KYbMo2O8 (space group Pbcn), calculated at 300 K
functional: ML-DFT (r2SCAN)
lattice thermal conductivity: 1.37 W/(m K)

YI3 (space group R-3)
functional: ML-r²SCAN+rVV10 and r²SCAN
band strength A of the most intense IR absorption: 396 km/mol